Output of a DFT surrogate for possibly hypothetical materials (not simulated directly):

Calculations on YNb2Ga [Pmma] with ML-r2SCAN yield a lowest principal unscreened plasma frequency of 2.68 eV.
With ML-r2SCAN, we obtain for Ta4Ir5Zn [P4/mmm] an absorptive part ε_2 of the complex permittivity for 633 nm light of 17.2.
With ML-r²SCAN+U, we obtain for ZnCr3(MoN4)6 [R3] a hydrostatic bulk modulus of 88 GPa.
Calculations on Ca3BiSb [Pmmn] with ML-r²SCAN+rVV10 yield a bandgap calculated with spin–orbit coupling (SOC) of 0.58 eV.
With ML-r2SCAN, we obtain for the neutral lanthanum vacancy in La4SrGa3 [I4/mmm] (La-rich) a ΔE_f without atomic relaxation of 1.97 eV.
Calculations on MgCuUSe4 [P-3m1] with ML-r2SCAN yield a specific heat at constant volume at 298 K of 0.265 J g⁻¹ K⁻¹.
Calculations on Cs2Bi2ZnSe5 [Pnma] with ML-r²SCAN + spin-orbit coupling yield a spin-splitting strength α in the conduction band of 0.0000 eV Å.
Calculations on YCuGeF [P4/nmm] with ML-r2SCAN yield a volume-normalized absorption cross section of a small nanosphere in water (400–700 nm) of 15.5 μm²/μm³.
With ML-r2SCAN, we obtain for Ti5BaGe2 [I4/mcm] a single-crystal elastic constant C44 of 50.1 GPa.
Calculations on FeMo2O5 [Cmcm] with ML-r²SCAN+U yield a largest atomic magnetic moment of 3.78 μB.
Calculations on the neutral gallium vacancy in ZrCuGa [Pnma] (Ga-rich) with ML-r2SCAN yield a ΔE_f without atomic relaxation of 3.15 eV.
With ML-r2SCAN, we obtain for Y3Ni2IrAl3 [P-62m] a μ_0M of 0.044 T.
With ML-r²SCAN+rVV10, we obtain for AgPN2 [P4/mmm] a Poisson's ratio ν of 0.295.
Calculations on the rhombohedral La2GeI2(0001)/orthorhombic SrGd2O4(100) heterojunction with ML-r²SCAN+rVV10 with HSE06 band edges (remark: 4f levels left out) yield a conduction band lineup (La2GeI2 measured from SrGd2O4) of -4.08 eV.
With ML-r²SCAN, against HSE06's band edges, we obtain for interstitial Mn in SiC [P63mc] a distance of the deepest charge transition level from the closer band edge of 1.19 eV.
Calculations on HfAl2In5CuSe13 [Cmcm] with ML-r²SCAN+rVV10 yield a formation energy with SOC of -0.79 eV atom⁻¹.
Calculations on Zr7VMo8O32 [C2] with ML-r²SCAN+U yield a ferromagnetic stabilization energy relative to the lowest competing magnetic order of 1 meV per magnetic atom.
Calculations on LiGa3FeAu3 [P2/m] with ML-r2SCAN yield a real part of the dielectric function at 633 nm of -6.1.
Calculations on La2YAg6As7 [P6/mmm] with ML-r²SCAN+rVV10 yield a maximum Drude plasma frequency of 4.83 eV.
With ML-r²SCAN+rVV10, we obtain for Cs2MgSn5GeSe5S4 [P2/c] a VB1–VB2 splitting of 0.080 eV.
Calculations on In(OH)S [P21/m] with ML-r2SCAN yield a bandgap (r2SCAN, SOC not included) of 1.84 eV.
Calculations on Zn2Si12GeBr6 [I-42m] with ML-r²SCAN shifted to the HSE06 gap yield a lowest photon energy with direct absorption coefficient α_dir ≥ 1 μm⁻¹ of 1.91 eV.
Calculations on Y2V3Ir2O16 [P3m1] with ML-r2SCAN yield a largest local spin moment inside an integration sphere of 0.83 μB.
Calculations on interstitial Li in SiO2 [Pbcn] with ML-HSE06 (remark: further charges may be stable) yield a transition level ε(1+/0) measured down from the CBM of 0.33 eV.